Estimates for ideal, clean interfaces

{"compound": "IrGe(001) grown on lutetium pyrosilicate (010)", "method": "ML-r²SCAN+rVV10", "remark": "this method failed a lab check: work of separation", "work of separation W_sep [J/m2]": 1.2}
{"compound": "rutile-structured germanium dioxide (110)/Al3Sc(111) interface", "method": "ML-r²SCAN+rVV10", "remark": "this method failed a lab check: a work of adhesion's change between two substrates", "work of separation W_sep [J/m2]": 1.8}
{"compound": "Pm-3m HoTl(100) on Pnma Ru2Si(010)", "method": "ML-r²SCAN+rVV10", "work of separation W_sep [J/m2]": 3.6}
{"compound": "VTc(111) grown on Ni3Sn4(001)", "method": "ML-r²SCAN+rVV10", "work of separation W_sep [J/m2]": 3.5}
{"compound": "cesium germanium iodide (11-20) grown on osmium diphosphide (101)", "method": "ML-r²SCAN+rVV10", "work of separation W_sep [J/m2]": 0.5}
{"compound": "magnesium(10-10) grown on aluminum arsenide (111)A", "method": "ML-r²SCAN+rVV10", "remark": "this method failed a lab check: work of separation", "work of separation W_sep [J/m2]": 1}
{"compound": "manganese antimonide (10-10) grown on Zr3AlN(021)", "method": "ML-r²SCAN+rVV10", "work of separation W_sep [J/m2]": 2.3}
{"compound": "P4/mmm TaRu(101) on Cmcm ScGe(111)", "method": "ML-r²SCAN+rVV10", "work of separation W_sep [J/m2]": 3.2}
{"compound": "SrCuAs(10-10) grown on magnesium silicon arsenide (001)", "method": "ML-r²SCAN+rVV10", "work of separation W_sep [J/m2]": 1.4}
{"compound": "lanthanum monoselenide (100) grown on magnesium ditelluride (100)", "method": "ML-r²SCAN+rVV10", "remark": "this method failed a lab check: work of separation", "work of separation W_sep [J/m2]": 1}
{"compound": "zirconium disilicide (010) grown on rubidium tetrafluoroaluminate (100)", "method": "ML-r²SCAN+rVV10", "remark": "this method failed a lab check: work of separation", "work of separation W_sep [J/m2]": 0.8}
{"compound": "copper(111) grown on manganese arsenide (10-11)", "method": "ML-r²SCAN+rVV10", "work of separation W_sep [J/m2]": 2.2}
{"compound": "Pm-3m ScPt3(111) on Ibam SiS2(100)", "method": "ML-r²SCAN+rVV10", "remark": "this method failed a lab check: work of separation", "work of separation W_sep [J/m2]": 0.6}
{"compound": "Ta2Se(001) grown on calcium dialuminate (11-1)", "method": "ML-r²SCAN+rVV10", "remark": "this method failed a lab check: work of separation", "work of separation W_sep [J/m2]": 0.3}
{"compound": "P4/nmm LaCuOSe(100) on Fm-3m CaSe(100)", "method": "ML-r²SCAN+rVV10", "work of separation W_sep [J/m2]": 0.7}
{"compound": "Nb4N5(100) grown on titanium disilicide (010) [Fddd]", "method": "ML-r²SCAN+rVV10", "work of separation W_sep [J/m2]": 2.3}